Estimates for ideal, clean interfaces

ML-r²SCAN+rVV10 gives tetragonal ditantalum boride (001) on a cubic lithium bromide (100) substrate (remark: this method failed a lab check: work of separation) a work of separation per unit area of 0.45 J/m2. ML-r²SCAN+rVV10 gives L10 platinum manganese (001) on a body-centered tetragonal indium(001) substrate a work of separation per unit area of 2.56 J/m2. ML-r²SCAN+rVV10 predicts that cubic Ta$_3$Al$_2$C(100) on a cubic magnesium ditelluride (100) substrate (remark: this method failed a lab check: work of separation) has a work of separation per unit area of 2.11 J/m2. ML-r²SCAN+rVV10 predicts that hexagonal NdGa$_2$(0001) on a monoclinic lutetium niobate (010) substrate (remark: this method failed a lab check: work of separation) has a work of separation per unit area of 1.41 J/m2. ML-r²SCAN+rVV10 gives rhombohedral nickel carbide (01$\bar{1}$2) on a tetragonal Hf$_2$Ge(211) substrate a work of separation per unit area of 4.12 J/m2. ML-r²SCAN+rVV10 predicts that P-4m2 Ga2AsP(100) [zincblende (110)] on P2/c GdTaO4(001) has a work of separation per unit area of 0.66 J/m2. ML-r²SCAN+rVV10 gives tetragonal tantalum arsenide (001) on a rock-salt terbium nitride (100) substrate (remark: this method failed a lab check: work of separation) a work of separation per unit area of 3.81 J/m2. ML-r²SCAN+rVV10 gives barium(110) on corundum-type indium oxide (11$\bar{2}$0) (remark: this method failed a lab check: a work of adhesion's change between two substrates) an interface separation energy of 2.31 J/m2. ML-r²SCAN+rVV10 predicts that fcc silver(100) on a β-ThCl$_4$(001) substrate (remark: this method failed a lab check: work of separation) has a work of separation per unit area of 0.41 J/m2. ML-r²SCAN+rVV10 predicts that platinum(001) on ruthenium diboride (210) (remark: this method has passed no lab check, and failed one on pairs that react) has an interface separation energy of 4.39 J/m2. ML-r²SCAN+rVV10 gives hexagonal vanadium phosphide (10$\bar{1}$0) on a chalcopyrite silver gallium telluride (103) substrate (remark: this method failed a lab check: work of separation) a work of separation per unit area of 0.91 J/m2. ML-r²SCAN+rVV10 gives Ibam Ba2ZnSb2(110) on I-42d AgInS2(101) a work of separation per unit area of 0.9 J/m2. ML-r²SCAN+rVV10 gives tetragonal magnesium hydride (110) on a cubic gallium antimonide (110) substrate a work of separation per unit area of 0.75 J/m2. ML-r²SCAN+rVV10 predicts that Fm-3m NiSi2(111) on C2/c BiVO4(11-1) (remark: this method failed a lab check: work of separation) has a work of separation per unit area of 1.13 J/m2. ML-r²SCAN+rVV10 gives tetragonal Ba$_2$ZnN$_2$(001) on a cubic lead telluride (100) substrate a work of separation per unit area of 0.58 J/m2. ML-r²SCAN+rVV10 predicts that cubic MgAu(100) on a tantalum nitride (11$\bar{2}$0) (P$\bar{6}$2m) substrate has a work of separation per unit area of 2.45 J/m2. ML-r²SCAN+rVV10 gives orthorhombic titanium monosilicide (210) on a bcc tungsten(110) substrate a work of separation per unit area of 4.15 J/m2. ML-r²SCAN+rVV10 predicts that orthorhombic barium germanate (001) on a tetragonal Na$_2$HgO$_2$(001) substrate has a work of separation per unit area of 0.48 J/m2. ML-r²SCAN+rVV10 predicts that Fm-3m LaSe(100) on Im-3m V(111) has a work of separation per unit area of 2 J/m2. ML-r²SCAN+rVV10 predicts that rhombohedral Bi$_4$Se$_3$(0001) on a cubic strontium selenide (100) substrate (remark: this method failed a lab check: work of separation) has a work of separation per unit area of 0.35 J/m2. ML-r²SCAN+rVV10 gives hexagonal neodymium(0001) on a hexagonal tungsten disulfide (0001) substrate (remark: this method failed a lab check: work of separation) a work of separation per unit area of 1.12 J/m2. ML-r²SCAN+rVV10 gives pyrochlore calcium pyroniobate (110) on a cubic indium arsenide (110) substrate a work of separation per unit area of 0.38 J/m2. ML-r²SCAN+rVV10 predicts that Fm-3m Ir2P(100) on Fm-3m Ag(100) has a work of separation per unit area of 3.07 J/m2. ML-r²SCAN+rVV10 predicts that cubic MgPd(100) on a chalcopyrite silver indium telluride (001) substrate (remark: this method failed a lab check: work of separation) has a work of separation per unit area of 1.89 J/m2.